Output of a DFT surrogate (not first-principles results):

When the Ti₃Sn₂C₂(202̄1) surface [P3̄m1, no. 164] is calculated with ML-r²SCAN, the r2SCAN-calculated adsorption energy E_ads for H₂O is -0.76 eV.

We ran ML-RPBE on the WSi₂(100) surface [C2/m, no. 12] and found that its ΔE_C (RPBE) is 2.31 eV.

When the (102) surface of Pt2Al [Pnma] is calculated with ML-RPBE, the adsorption energy of OH calculated with the RPBE functional is -0.38 eV.

We ran an ML model of the study of adsorption in HSE06 (starting from r2SCAN's structures) on the Na₂Ga₂O₃(100) surface [C2/m, no. 12] and found that its HSE06 adsorption energy of OH is 0.23 eV.

We ran ML-RPBE on the Cs₂Sn(IO₃)₆(1̄11) surface [P1, no. 1] and found that its ΔE_H (RPBE) is -0.18 eV.

We ran ML-RPBE on the (110) surface of TmZnCu2Si [Pm-3m] and found that its ΔE_N (RPBE) is -0.87 eV.

When the Zn₂Si₂SbAs₃(001) surface [C2, no. 5] is calculated with an ML model of the study of adsorption in HSE06 (starting from r2SCAN's structures), the E_ad of H using HSE06 is -0.24 eV.

We ran ML-r²SCAN on the Sc₂NiSi₃(101) surface [P2₁/m, no. 11] and found that its DFT-r2SCAN adsorption energy of atomic nitrogen is -1.35 eV.

We ran ML-RPBE on the MnSi(100) surface [C2/m, no. 12] and found that its ΔE_C (RPBE) is 2.49 eV.

When the YNi₅C₄(112̄) surface [C2/m, no. 12] is calculated with an ML model of the study of adsorption in HSE06+D4 (starting from r2SCAN's structures), the energy of adsorption of hydrogen from D4-corrected HSE06 is -0.90 eV.

We ran ML-BEEF-vdW, on RPBE's structures on the BaLa₃Se₄(101̄2) surface [P6₃/mmc, no. 194] and found that its ΔE_ads of O* (DFT, BEEF-vdW) is -2.33 eV.

We ran ML-r²SCAN on the LiGd(113) surface [P4/nmm, no. 129] and found that its DFT-r2SCAN adsorption energy of atomic nitrogen is -2.89 eV.

When the (01-12) surface of K5Se6S2 [R-3m] is calculated with ML-RPBE, the ΔE_H (RPBE) is 0.09 eV.

We ran ML-RPBE on the (01-12) surface of SrHf4S8 [R-3m] and found that its adsorption energy of CH₃ calculated with the RPBE functional is 0.65 eV.

When the PbY₄N₃(101̄2) surface [P6₃/mmc, no. 194] is calculated with ML-RPBE, the ΔE_H (RPBE) is -0.90 eV.

When the (111) surface of HfZn2Si [P4/mmm] is calculated with an ML model of the study of adsorption in HSE06+D4 (starting from r2SCAN's structures), the energy of adsorption of hydrogen from D4-corrected HSE06 is -0.54 eV.

When the Co₂PdRh(001) surface [Cmcm, no. 63] is calculated with ML-r²SCAN, the DFT-r2SCAN adsorption energy of atomic oxygen is 0.11 eV.

We ran ML-RPBE on the Ag₂CoGeTe₄(100) surface [I4̄, no. 82] and found that its ΔE_H (RPBE) is 0.29 eV.

When the hexagonal Nd₂O₃(0001) surface is calculated with ML-BEEF-vdW, on RPBE's structures, the ΔE_ads of H* (DFT, BEEF-vdW) is 1.35 eV.

When the Lu₃Ni₆Si₂(111) surface [Im3̄m, no. 229] is calculated with an ML model of the study of adsorption in HSE06 (starting from r2SCAN's structures), the E_ad of H using HSE06 is -1.16 eV.

When the Ca₇YH₁₀(101̄1) surface [P3m1, no. 156] is calculated with ML-r²SCAN, the r2SCAN-calculated adsorption energy E_ads for NH₃ is -0.96 eV.

We ran ML-BEEF-vdW, on RPBE's structures on the Lu₂Sc₃In₂Cu₅Ge₃(102) surface [Pnma, no. 62] and found that its adsorption energy ΔE_ads of OOH calculated with the BEEF-vdW functional is 1.43 eV.

We ran ML-RPBE on the (001) surface of Rh6Pt2B8ClBr2 [P-1] and found that its ΔE_H (RPBE) is -0.20 eV.

When the YOsPO(001) surface [P4/nmm, no. 129] is calculated with ML-RPBE, the ΔE_O (RPBE) is -0.45 eV.

When the (01-18) surface of SrCaSn6 [R-3m] is calculated with ML-RPBE, the ΔE_O (RPBE) is -0.35 eV.

We ran an ML model of the study of adsorption in HSE06 (starting from r2SCAN's structures) on the MgZr₉Cu₅C₃(301̄) surface [C2, no. 5] and found that its HSE06 adsorption energy of CO is -3.02 eV.

We ran an ML model of the study of adsorption in HSE06 (starting from r2SCAN's structures) on the Sc₃NbB₄(011) surface [Pnnm, no. 58] and found that its E_ad of O using HSE06 is -3.33 eV.

We ran ML-RPBE on the RuSi(151) surface [Cmcm, no. 63] and found that its adsorption energy of HCOO calculated with the RPBE functional is -1.20 eV.

We ran an ML model of the study of adsorption in HSE06 (starting from r2SCAN's structures) on the (110) surface of Ba2O3 [Fdd2] and found that its E_ad of H using HSE06 is -0.79 eV.

We ran ML-r²SCAN on the (0001) surface of Fe3Co2Ge [P-62m] and found that its DFT-r2SCAN adsorption energy of atomic oxygen is -0.77 eV.

We ran ML-r²SCAN on the As₆Nb₆PdC₈S₈(001) surface [C2/m, no. 12] and found that its DFT-r2SCAN adsorption energy of atomic hydrogen is -0.04 eV.

When the (001) surface of Mo29Hf6AcN4 [P2/m] is calculated with an ML model of the study of adsorption in HSE06 (starting from r2SCAN+rVV10's structures), the E_ad of S using HSE06 is -2.10 eV.